Estimates, from a fitted model

ML-estimated Debye temperature [K]:
Er4Si6Ir7: 332
LaSn0.34P1.66: 301
Be13 P1: 1108
NdSbS (space group P4/nmm): 265
Ba3 Cd4 Eu2 In1 Sb7: 175
Sc0.1Lu0.9AuSn: 259
In0.904Pd0.916Cu0.018Au0.162 (space group Pm-3m): 225
Co4 Ho1 Sc1: 326